Estimated by a model fitted to DFT

Within ML-estimated hybrid DFT (HSE06), a substitutional Si impurity at the Zr site neighboring a substitutional Sb impurity at the Zr site in monoclinic ZrO₂ is found to have a binding energy (positive if they attract) (between neutral defects) of 0.29 eV.
Within estimated hybrid DFT (HSE06), an In vacancy neighboring a substitutional Y impurity at the In site in ZnGaInO₄ (space group P2/m) (atomically ordered alloy) (remark: shallow levels aren't counted) is found to have a transition level above valence band (+1/0) of 0.62 eV.
Within ML-hybrid DFT (HSE06), the F interstitial neighboring an As-on-Ga antisite in GaAs is found to have a binding energy (positive if they attract) (between neutral defects) of 1.23 eV.
The N interstitial neighboring a substitutional Hf impurity at the Ga site in CuAu-I ordered In₀.₅Ga₀.₅As (space group P4̄m2) (atomically ordered alloy) was studied in surrogate hybrid DFT (HSE06) (remark: shallow levels aren't counted), where its transition level above valence band (+1/0) equals 0.1 eV.
The Cu interstitial neighboring a Si vacancy in α-quartz SiO₂ (space group P3₂21) was studied in estimated hybrid DFT (HSE06), where its binding energy (positive if they attract) (v_Si(-2) + Cu_i(+1) → v_Si–Cu_i(-1)) equals 5.23 eV.
Within surrogate hybrid DFT (HSE06), a vacancy of Zn next to interstitial Li in wurtzite ZnO (space group P63mc) is found to have a binding energy (positive if they attract) (v_Zn(-2) + Li_i(+1) → v_Zn–Li_i(-1)) of 2.51 eV.
Within ML-predicted hybrid DFT (HSE06), the N interstitial neighboring a substitutional Be impurity at the Al site in sapphire (Al₂O₃) is found to have a binding energy (positive if they attract) (Fermi level at mid-gap) of 0.15 eV.
Within ML-hybrid DFT (HSE06), Ag on Ga's site next to a vacancy of Ga in wurtzite GaN (space group P63mc) is found to have a binding energy (positive if they attract) (Fermi level at the valence band's top) of 1.77 eV.
Within surrogate hybrid DFT (HSE06), a Si-on-C antisite neighboring a substitutional Bi impurity at the Si site in 4H-SiC (space group P6₃mc) is found to have a binding energy (positive if they attract) (Bi_Si(+1) + Si_C(0) → Bi_Si–Si_C(+1)) of 0.16 eV.
Within ML-predicted hybrid DFT (HSE06), Ga on Sr's site next to interstitial K in tetragonal SrTiO3 (space group I4/mcm) is found to have a binding energy (positive if they attract) (Ga_Sr(+1) + K_i(+1) → Ga_Sr–K_i(+2)) of 0.27 eV.
A substitutional Si impurity at the O site neighboring a substitutional Ag impurity at the Hf site in o-HfO₂ (space group Pca2₁) was studied in ML-predicted hybrid DFT (HSE06), where its binding energy (positive if they attract) (Ag_Hf(-1) + Si_O(+6) → Ag_Hf–Si_O(+5)) equals 3.81 eV.
Within ML-estimated hybrid DFT (HSE06), I on Te's site next to Mo on Cd's site in zinc-blende CdTe (space group F-43m) is found to have a binding energy (positive if they attract) (I_Te(+1) + Mo_Cd(+1) → I_Te–Mo_Cd(+2)) of -0.19 eV.
Substitutional Zn neighboring substitutional Al in Ge was studied in estimated hybrid DFT (HSE06) (remark: shallow levels aren't counted), where its transition level above valence band (-1/-2) equals 0.28 eV.
The K interstitial neighboring the Co interstitial in Si was studied in estimated hybrid DFT (HSE06), where its binding energy (positive if they attract) (Co_i(0) + K_i(+1) → Co_i–K_i(+1)) equals 0.12 eV.
Within ML-estimated hybrid DFT (HSE06), the Cu interstitial neighboring the Co interstitial in β-Ga₂O₃ (space group C2/m) is found to have a binding energy (positive if they attract) (Fermi level at the host's own trapped hole's level) of -1.09 eV.
Within ML-estimated hybrid DFT (HSE06), the Mn interstitial neighboring substitutional S in diamond (C) is found to have a binding energy (positive if they attract) (S_C(+1) + Mn_i(+1) → S_C–Mn_i(+2)) of 0.17 eV.
The Na interstitial neighboring a substitutional Li impurity at the In site in c-In₂O₃ was studied in ML-estimated hybrid DFT (HSE06) (remark: shallow levels aren't counted), where its transition level above valence band (+1/0) equals 0.64 eV.
A substitutional Si impurity at the Ge site neighboring a substitutional La impurity at the Ge site in tetragonal GeO₂ was studied in surrogate hybrid DFT (HSE06) (remark: shallow levels aren't counted), where its transition level above valence band (0/-1) equals 1.03 eV.
A substitutional Zn impurity at the Ca site neighboring a substitutional Zn impurity at the Ca site in CaF₂ (space group Fm3̄m) was studied in surrogate hybrid DFT (HSE06), where its binding energy (positive if they attract) (Fermi level at mid-gap) equals 0.35 eV.
Within ML-hybrid DFT (HSE06), a Zr vacancy neighboring a substitutional Sr impurity at the Hf site in ordered Hf₀.₅Zr₀.₅O₂ (space group Pc) (atomically ordered alloy) is found to have a binding energy (positive if they attract) (between neutral defects) of 1.81 eV.
Within ML-predicted hybrid DFT (HSE06), the H interstitial neighboring a substitutional Sc impurity at the Sn site in tetragonal rutile SnO₂ (remark: shallow levels aren't counted) is found to have a transition level above valence band (+1/0) of 0.45 eV.
The H interstitial neighboring a substitutional Ag impurity at the La site in hexagonal La₂O₃ was studied in ML-estimated hybrid DFT (HSE06), where its binding energy (positive if they attract) (Fermi level at mid-gap) equals 0.88 eV.
The Na interstitial neighboring a substitutional Ba impurity at the Si site in Si₂N₂O (space group Cmc2₁) was studied in estimated hybrid DFT (HSE06), where its binding energy (positive if they attract) (Fermi level at mid-gap) equals 2.23 eV.
W on Al's site next to a vacancy of N in wurtzite AlN (space group P63mc) was studied in estimated hybrid DFT (HSE06) (remark: shallow levels aren't counted), where its transition level above valence band (+2/+1) equals 2.72 eV.
A substitutional W impurity at the Ga site neighboring a substitutional Cu impurity at the Ga site in GaSb was studied in ML-estimated hybrid DFT (HSE06) (remark: shallow levels aren't counted), where its transition level above valence band (0/-1) equals 0.13 eV.
A substitutional Nb impurity at the Cu site neighboring a substitutional N impurity at the O site in cuprite Cu₂O was studied in estimated hybrid DFT (HSE06) (remark: shallow levels aren't counted), where its transition level above valence band (+1/0) equals 1.8 eV.
Ru diffusing interstitially in YOF (space group R3̄m) (rhombohedral, q=0) was studied in ML-estimated hybrid DFT (HSE06), where its migration barrier equals 1.71 eV.
Within ML-estimated DFT (r2SCAN), Ca migration by the vacancy mechanism in Ru (space group P63/mmc) (hcp, on Ru's site, paired with a vacancy of Ru) is found to have a migration barrier of 2.51 eV.
Within ML-predicted hybrid DFT (HSE06), a substitutional Mg impurity at the In site neighboring a substitutional Cu impurity at the In site in InP is found to have a binding energy (positive if they attract) (Cu_In(-1) + Mg_In(-1) → Cu_In–Mg_In(-2)) of -0.16 eV.
Vanadium diffusing interstitially in ZrSiO₄ (space group I4₁/amd) (zircon-type, q=0) was studied in surrogate hybrid DFT (HSE06), where its migration barrier equals 0.76 eV.
The Na–vacancy pair moving on the B sublattice in BN (space group F4̄3m) (zinc-blende, q=-5) was studied in ML-estimated DFT (r2SCAN), where its migration barrier equals 3.43 eV.
Fe diffusing interstitially in TaLiO₃ (space group R3c) (rhombohedral, q=0) was studied in estimated hybrid DFT (HSE06), where its migration barrier equals 0.83 eV.